Properties predicted by machine learning for known or invented materials

Q: What does ML-HSE06 with spin–orbit coupling give for the junction between Ga0.9375Al0.0625As and Ga0.6875In0.3125As, pseudomorphic on GaAs(001)?
A: The estimated first layer's gap is 1.4 eV.

Task: estimate the ML-HSE06 with spin–orbit coupling result for the junction between Ga0.3125Al0.6875As and Al0.125In0.875P, pseudomorphic on InAs(001).
Answer: estimated first layer's gap 0.9 eV

Task: estimate the ML-HSE06 with spin–orbit coupling result for In0.375Ga0.625P/AlP0.5625Sb0.4375 on In0.0625Ga0.9375As(001).
Answer: estimated first layer's gap 1.9 eV

Task: estimate the ML-HSE06 with spin–orbit coupling result for the junction between In0.375Al0.4375Ga0.1875As0.3125Sb0.6875 and AlSb0.875As0.125, pseudomorphic on InP(001).
Answer: estimated first layer's gap 0.9 eV

Q: What does ML-HSE06 with spin–orbit coupling give for the junction between Ge0.875Si0.125 and Ge, pseudomorphic on Si0.9375Ge0.0625(110)?
A: The estimated first layer's gap is 0.44 eV.

Task: estimate the ML-HSE06 with spin–orbit coupling result for In0.4375Al0.125Ga0.4375P/Si0.40625Ge0.59375 on GaAs(001).
Answer: estimated first layer's gap 2.1 eV

Q: What does ML-HSE06 with spin–orbit coupling give for In0.25Ga0.75As0.75Sb0.25/Cd0.5625Mg0.4375S0.75Se0.25 on GaSb(001)?
A: The estimated first layer's gap is 0.24 eV.

Q: What does ML-HSE06 with spin–orbit coupling give for In0.375Ga0.625As0.3125P0.6875/AlAs on InP(001)?
A: The estimated first layer's gap is 1.1 eV.